Machine-learning estimates, not calculations

- α-Al2O3, Zn substituting for Al paired with B occupying one Al site at nearest-neighbour distance: surrogate HSE06 defect-pair binding energy for B_Al(0) + Zn_Al(0) → B_Al–Zn_Al(0) 0.65 eV
- monoclinic HfO2 (P21/c), fluorine atom at an interstitial site next to interstitial nitrogen: surrogate HSE06 binding energy for all-neutral constituents 2.26 eV